Rough figures, taken from calculations and perturbed at random.

The approximate r2SCAN+rVV10 result for the work of adhesion W<sub>adh</sub> for rigid separation of monolayer InSe on Ag(100) is 0.74 J/m².
As for monolayer ZrSe3 on TaN(100) (remark: the sheet didn't stay whole), the work of adhesion W<sub>adh</sub> for rigid separation with approximate r2SCAN+rVV10 comes out at about 3.44 J/m².
We consider W<sub>3</sub>Ta/a-HfSiO<sub>4</sub> (remark: a learned potential made the glass), for which the approximate r²SCAN work of adhesion W<sub>ad</sub> for rigid separation is about 1.5 J/m².
Modelling single-layer GeSe/NiSi<sub>2</sub>(111) (remark: the sheet didn't stay whole) with approximate r2SCAN+rVV10, one finds that the work of adhesion W<sub>adh</sub> for rigid separation is 1.70 J/m².
What does approximate r²SCAN give for the work of adhesion W<sub>ad</sub> for rigid separation of largely disordered BaNi/a-HfO<sub>2</sub>, interfacial oxygen 7 nm⁻² (remark: a learned potential made the glass)? about 2.78 J/m².
For the work of adhesion W<sub>ad</sub> for rigid separation of crystalline ScTiN<sub>2</sub>/a-Al<sub>2</sub>O<sub>3</sub>, interfacial oxygen 2 nm⁻² (remark: a learned potential made the glass), approximate r²SCAN yields 3.81 J/m².
Checked the approximate r²SCAN work of adhesion W<sub>ad</sub> for rigid separation for crystalline HfZrN<sub>2</sub>/a-Al<sub>2</sub>O<sub>3</sub>, interfacial oxygen 4.5 nm⁻² (remark: a learned potential made the glass) and got about 4.05 J/m².
Applied to Ga<sub>3</sub>Si/a-HfO<sub>2</sub> (remark: a learned potential made the glass), approximate r²SCAN gives the work of adhesion W<sub>ad</sub> for rigid separation as 1.10 J/m².
With approximate r2SCAN+rVV10, the work of adhesion W<sub>adh</sub> for rigid separation for single-layer MoS<sub>2</sub>/Y(0001) is about 2.25 J/m².
Next is single-layer TiS<sub>3</sub>/Pd(100), where approximate r2SCAN+rVV10 puts the work of adhesion W<sub>adh</sub> for rigid separation at 1.74 J/m².
For monolayer GaTe on In(001), we find the approximate r2SCAN+rVV10 work of adhesion W<sub>adh</sub> for rigid separation to be 0.53 J/m².
Within approximate r²SCAN, the work of adhesion W<sub>ad</sub> for rigid separation for W<sub>3</sub>Ir/a-HfSiO<sub>4</sub> (remark: a learned potential made the glass) comes to 2.3 J/m².
For the work of adhesion W<sub>ad</sub> for rigid separation for crystalline Re on amorphous HfO2 with 4.5 O/nm² between them (remark: a learned potential made the glass), the approximate r²SCAN value is about 2.0 J/m².
Approximate r2SCAN+rVV10 | single-layer InSe/Ir(111) | work of adhesion W<sub>adh</sub> for rigid separation | 0.4 J/m²
Approximate r2SCAN+rVV10 predicts the work of adhesion W<sub>adh</sub> for rigid separation for monolayer HfS2 on Ca2N to be about 2.87 J/m².
In this work, the work of adhesion W<sub>ad</sub> for rigid separation for Lu<sub>3</sub>Fe/a-HfO<sub>2</sub> (remark: a learned potential made the glass) at the approximate r²SCAN level is about 3.32 J/m².
